Wherever a method is named below, the value is a machine-learned estimate of what it would give, not a calculation or measurement. Some random noise has been added.

For a system consisting of the Ga(010)/MgF₂(100) stack with 6.3 atoms/nm² of Zr between the layers (remark: this method failed a lab check: a work of adhesion's change between two substrates), the ML-r2SCAN+rVV10 relaxed separation energy per unit area is 0.36 J m-2.
Q: What is the ML-r2SCAN+rVV10 work of separation (relaxed separated slabs minus the joined interface, per unit area, with the impurity on its preferred side) for the Ti(0001)/NbO(110) boundary decorated with N at a dose of 1.2e15 cm^-2 (remark: this method has passed no lab check, and failed one on pairs that react)? A: 3.0 J m-2.
Modelling the Ag(111)/W₂C(101) junction incorporating O at a dose of 1.1e15 cm^-2 (remark: this method has passed no lab check, and failed one on pairs that react) with ML-r2SCAN+rVV10, one finds that the work of adhesion (energy per area to part the interface into relaxed surfaces, leaving the impurity where the energy is lower) is 0.87 J m-2.
Here the impurity-modified work of separation for the TiN(001)/Hf-terminated HfB₂(0001) junction incorporating S at an areal density of 7.8 nm^-2 (remark: this method has passed no lab check, and failed one on pairs that react) is given by ML-r2SCAN+rVV10 as about 1.1 J m-2.
With ML-r2SCAN+rVV10, the relaxed work of separation for baddeleyite-type ZrO₂(111) coated with Ni(111), with 5.1e14 atoms/cm² of Cl at the boundary (remark: this method failed a lab check: a work of adhesion's change between two substrates) is about 0.4 J m-2.
At the ML-DFT-r2SCAN level, the relaxed separation work (lower of the values for leaving the impurity on the film or on the substrate) for an overlayer of Sb(0001) on Pd₂Si(112̄1) with 2.8 atoms/nm² of C at the buried interface (remark: not checked against measurements) is 0.6 J m-2.
Here the relaxed separation energy per unit area for an interface holding F at a dose of 2.5e14 cm^-2 between Mg(0001) and LaB₆(111) (remark: this method has passed no lab check, and failed one on pairs that react) is given by ML-r2SCAN+rVV10 as 1.1 J m-2.
Density functional theory with ML-DFT-r2SCAN puts the relaxed interfacial work of separation for TiN(001) on LaAlO₃(112̄0) with F impurities at 3.7e14 cm⁻² between them (remark: not checked against measurements) at 1.6 J m-2.
The value we adopt for the ML-DFT-r2SCAN interfacial work of separation (both surfaces relaxed, impurity retained by the one that binds it more strongly) of the Pb(111)/AlF₃(011̄2) interface with a sheet density of 8.3e14 C atoms per cm² (remark: not checked against measurements) is 0.34 J m-2.
The relaxed work of adhesion obtained with ML-DFT-r2SCAN for the In(101)/LiF(110) boundary decorated with 5.2e14 Si atoms per square centimetre (remark: not checked against measurements) is 0.11 J m-2.
What does ML-r2SCAN+rVV10 give for the relaxed work of separation of Sc(0001) on W₂C(111) with 6.8 Zr atoms per square nanometre trapped beneath the film (remark: this method has passed no lab check, and failed one on pairs that react)? 3.4 J m-2.
The short answer is that the ML-r2SCAN+rVV10 work of separation (relaxed, with the impurity staying on whichever surface gives the lower energy) for the Au(001)/MgO(001) interface after the addition of 8.8e14 C atoms per square centimetre (remark: this method failed a lab check: a work of adhesion's change between two substrates) is 0.3 J m-2.
Within ML-DFT-r2SCAN, the relaxed interfacial work of separation for Pt(111)/Ga-terminated Ti₂GaC(0001) with H at a coverage of 3/4 ML between film and substrate (remark: not checked against measurements) comes to 1.8 J m-2.
